Properties predicted by machine learning for known or invented materials

Task: estimate the ML-r2SCAN with HSE06 band edges result for ZrRu2 in contact with O-terminated diamond(100) (remark: this method failed a lab check).
Answer: Schottky barrier height for holes 1.89 eV

Q: What does ML-r2SCAN with HSE06 band edges give for TiNiGa on 4H-SiC(0001) (remark: this method failed a lab check)?
A: The Schottky barrier height for holes is 2.03 eV.

Task: estimate the ML-r2SCAN with HSE06 band edges result for Pd2Ga in contact with Ge(111) (remark: this method failed a lab check).
Answer: Schottky barrier height for holes 0.01 eV

Q: What does ML-r2SCAN with HSE06 band edges give for RhTe in contact with CdZnTe2(001) (remark: this method failed a lab check)?
A: The Schottky barrier height for holes is 0.49 eV.

Q: What does ML-r2SCAN with HSE06 band edges give for RhSn2 on Ga2AsP(001) (remark: this method failed a lab check)?
A: The Schottky barrier height for holes is 0.62 eV.

Q: What does ML-r2SCAN with HSE06 band edges give for Au3Zn on GaP(001) (remark: this method failed a lab check)?
A: The Schottky barrier height for holes is 0.85 eV.

Q: What does ML-r2SCAN with HSE06 band edges give for Ta2Se in contact with O-terminated diamond(100) (remark: this method failed a lab check)?
A: The Schottky barrier height for holes is 2.31 eV.

Task: estimate the ML-r2SCAN with HSE06 band edges result for MoIr in contact with BAs(110) (remark: this method failed a lab check).
Answer: Schottky barrier height for holes 0.38 eV

Q: What does ML-r2SCAN with HSE06 band edges give for Pt7Cu in contact with AlP(001) (remark: this method failed a lab check)?
A: The Schottky barrier height for holes is 1.41 eV.

Q: What does ML-r2SCAN with HSE06 band edges give for Ti2Cu3 on 6H-SiC(0001) (remark: this method failed a lab check)?
A: The Schottky barrier height for holes is 2.01 eV.

Task: estimate the ML-r2SCAN with HSE06 band edges result for CuAl2 in contact with InAlAs2(001) (remark: this method failed a lab check).
Answer: Schottky barrier height for holes 0.88 eV

Q: What does ML-r2SCAN with HSE06 band edges give for Au5Sn in contact with β-Ga2O3(100) (remark: this method failed a lab check)?
A: The Schottky barrier height for holes is 3.66 eV.

Q: What does ML-r2SCAN with HSE06 band edges give for PtSn in contact with Ge(100) (remark: this method failed a lab check)?
A: The Schottky barrier height for holes is -0.02 eV.

Q: What does ML-r2SCAN with HSE06 band edges give for ScRe2 in contact with 3C-SiC(100) (remark: this method failed a lab check)?
A: The Schottky barrier height for holes is 1.88 eV.

Task: estimate the ML-r2SCAN with HSE06 band edges result for ZrH in contact with Ge(110) (remark: this method failed a lab check).
Answer: Schottky barrier height for holes 0.11 eV

Q: What does ML-r2SCAN with HSE06 band edges give for Cu2As in contact with diamond(110) (remark: this method failed a lab check)?
A: The Schottky barrier height for holes is 1.19 eV.